Machine-learning estimates, not calculations

Formula	Theory	Remark	Work per unit area to separate the interface into two free surfaces [J/m^2]
Pm-3m ScPt(110) on Pnnm CuSe2(101)	ML-predicted r²SCAN+rVV10	-	2.41
rhombohedral KHoS₂(0001)/cotunnite-type BaH₂(001)	ML-predicted r²SCAN+rVV10	-	0.65
D8m V₅Si₃(100)/tetragonal Mn₂Au(001)	ML-predicted r²SCAN+rVV10	-	4.28
Pm-3m Ni3Si(110) on P63/mmc Re(10-11)	ML-predicted r²SCAN+rVV10	-	5.49
cubic InSb(110)/cubic Ca₃SnO(110)	ML-predicted r²SCAN+rVV10	-	1.27
trigonal Ta₂C(101̄0)/trigonal SrMg₂Bi₂(101̄1)	ML-predicted r²SCAN+rVV10	this method failed a lab check: work of separation	2.13
orthorhombic In₄Te₃(010)/cubic InAs(100)	ML-predicted r²SCAN+rVV10	-	0.44
cubic ScPt₃(111)/delafossite PtCoO₂(0001)	ML-predicted r²SCAN+rVV10	-	5.44
rutile-type IrO₂(110)/cubic FeSi(100)	ML-predicted r²SCAN+rVV10	this method failed a lab check: work of separation	3.16
orthorhombic CaSc₂O₄(001)/cubic BaS(100)	ML-predicted r²SCAN+rVV10	-	0.74
tetragonal CoPt(100)/β-MoTe₂(001)	ML-predicted r²SCAN+rVV10	-	1.48
tetragonal Si₃Ge(112) [diamond structure (110)]/orthorhombic CaSnO₃(100)	ML-predicted r²SCAN+rVV10	-	2.45
hexagonal Ta₃AlC₂(0001)/trigonal BaSb₂O₆(101̄1)	ML-predicted r²SCAN+rVV10	this method failed a lab check: work of separation	3.21
hexagonal Zr(101̄1)/orthorhombic Y₃Ge₅(011)	ML-predicted r²SCAN+rVV10	-	3.14
face-centered cubic Au(110)/trigonal CaMg₂N₂(101̄1)	ML-predicted r²SCAN+rVV10	this method failed a lab check: work of separation	1.47
hexagonal Pt₂Si₃(0001)/hexagonal Tc(101̄0)	ML-predicted r²SCAN+rVV10	-	3.78
D8m W₅Si₃(110)/A15 W(110)	ML-predicted r²SCAN+rVV10	-	5.57
rhombohedral B₆As(101̄1)/cubic GaN(110)	ML-predicted r²SCAN+rVV10	-	3.19
cubic Laves phase YRh₂(100)/cubic MgAu(100)	ML-predicted r²SCAN+rVV10	-	2.73
cubic YZn(110)/orthorhombic P₂O₅(100)	ML-predicted r²SCAN+rVV10	this method failed a lab check: work of separation	0.96
orthorhombic FeAl₃Si₂(110)/cubic SrPd₂(111)	ML-predicted r²SCAN+rVV10	-	2.17
R3m NiS(02-21) on Pbam Ca2SnO4(010)	ML-predicted r²SCAN+rVV10	this method failed a lab check: work of separation	0.89
cubic MgPd(100)/TaN(112̄0) (P6̄m2)	ML-predicted r²SCAN+rVV10	-	3.19
rhombohedral Bi(0001)/fcc Cu(110)	ML-predicted r²SCAN+rVV10	-	1.2
trigonal Zr₅Te₆(112̄0)/B2 TbZn(110)	ML-predicted r²SCAN+rVV10	-	1.84
hexagonal Be(0001)/cubic CoSi₂(110)	ML-predicted r²SCAN+rVV10	-	3.19
monoclinic Ni₃Sn₄(001)/hexagonal VP(101̄0)	ML-predicted r²SCAN+rVV10	-	1.88
hexagonal LaZn₅(0001)/hexagonal WS₂(0001)	ML-predicted r²SCAN+rVV10	this method failed a lab check: work of separation	0.77
α-Tl(101̄0)/cubic Ge(100)	ML-predicted r²SCAN+rVV10	this method failed a lab check: work of separation	1.16
cubic Laves phase NdPt₂(110)/hexagonal MnAs(101̄0)	ML-predicted r²SCAN+rVV10	-	2.37
P-62m Pt2Ge(10-10) on P4/mbm Hf3Si2(100)	ML-predicted r²SCAN+rVV10	-	5.28
antifluorite Rh₂P(100)/hexagonal PdTe(101̄0)	ML-predicted r²SCAN+rVV10	-	2.64